Machine-learning estimates, not calculations

Calculations on Ca on interstitial sites, q = +2 in SiC [F-43m] (3C) with estimated r2SCAN yield a kinetic barrier to long-range diffusion of 2.03 eV.
With estimated r2SCAN, we obtain for interstitial Au atoms carrying total charge -1 in BN [F-43m] (zinc-blende) a migration barrier of 2.11 eV.
Calculations on Hf on interstitial sites in charge state +2 in Y2O3 (bixbyite) with ML-HSE06 yield an activation energy for migration of 2.15 eV.
With ML-predicted r2SCAN, we obtain for Ru on interstitial sites, q = +1 in BeO (wurtzite) a kinetic barrier to long-range diffusion of 1.44 eV.
Calculations on vacancy-mediated Be_Ni (V_Ni partner) in NiSi2 [Fm-3m] (fluorite-type) with surrogate r2SCAN yield a diffusion barrier of 3.05 eV.
Calculations on Te interstitial in the +2 charge state in HfZrO4 [Pc] (ordered ferroelectric) with ML-HSE06 yield a rate-limiting migration barrier of 1.69 eV.
Calculations on interstitial Ta in the +1 charge state in LaAlO3 [R-3c] (rhombohedral) with surrogate HSE06 yield a migration barrier of 1.51 eV.
Calculations on migration of interstitial Sb in MgO [Fm-3m] (rock-salt, charge +3) with estimated r2SCAN yield a rate-limiting migration barrier of 2.31 eV.
Calculations on vacancy-assisted Ru on Si sites (with V_Si) in the 0 charge state in Si [Fd-3m] (diamond-cubic) with surrogate r2SCAN yield an activation energy for migration of 1.78 eV.
With estimated HSE06, we obtain for B interstitial carrying total charge +1 in InGaZnO4 [P2/m] (ordered crystalline) a long-range migration barrier of 1.31 eV.
With surrogate r2SCAN, we obtain for C hopping via vacancies in CdTe [F-43m] (zinc-blende, on Te's site, paired with a vacancy of Te, charge +2) a migration barrier of 1.32 eV.
With estimated r2SCAN, we obtain for Ta(Ti) diffusing via V(Ti) carrying total charge -3 in TiO2 (rutile) a rate-limiting migration barrier of 2.4 eV.
With surrogate HSE06, we obtain for the +4 state of C atom at an interstitial site in tetragonal ZrO2 a migration barrier of 1.48 eV.
Calculations on mobile interstitial Fe with charge +1 in SnO [P4/nmm] (tetragonal) with surrogate r2SCAN yield a rate-limiting migration barrier of 0.44 eV.
With ML-predicted HSE06, we obtain for the -1 state of interstitially diffusing As in LiTaO3 [R3c] (rhombohedral) a rate-limiting migration barrier of 0.74 eV.
Calculations on vacancy-mediated As diffusion in CaF2 [Fm-3m] (fluorite-type, on Ca's site, paired with a vacancy of Ca, charge -1) with ML-predicted r2SCAN yield a migration barrier of 1.98 eV.
With estimated HSE06, we obtain for Ta hopping via vacancies in Al2O3 [R-3c] (corundum, on Al's site, paired with a vacancy of Al, charge -1) a diffusion barrier of 2.73 eV.
With surrogate r2SCAN, we obtain for Cu_Ga + V_Ga complex, q = -5 in GaN [P63mc] (wurtzite) a rate-limiting migration barrier of 2.04 eV.
Calculations on Se_O + V_O complex in the +2 charge state in GeO2 (rutile) with estimated HSE06 yield a rate-limiting migration barrier of 2.84 eV.
With ML-estimated r2SCAN, we obtain for Re migration by the vacancy mechanism in TiC [Fm-3m] (rock-salt, on Ti's site, paired with a vacancy of Ti) a rate-limiting migration barrier of 5.22 eV.
With surrogate r2SCAN, we obtain for interstitial iron diffusion in ZnO [P63mc] (wurtzite, charge +3) a migration energy of 0.86 eV.
With estimated r2SCAN, we obtain for the 0 state of mobile interstitial O in zinc-blende GaAs a migration barrier of 1.96 eV.
With ML-r2SCAN, we obtain for interstitial Cr atoms, q = +2 in YF3 (orthorhombic) a migration barrier of 1.54 eV.
With surrogate r2SCAN, we obtain for La migration by the vacancy mechanism in YOF [R-3m] (rhombohedral, on Y's site, paired with a vacancy of Y, charge -3) a migration barrier of 3.24 eV.